Surrogate-model predictions for possibly hypothetical materials (not first-principles results):

Crystal & Symmetry & Method & Magnetic moment per atom [μ_B/atom] \\
\hline
Cu$_2$Hf$_4$O & C2/m & ML-r²SCAN & 0.001 \\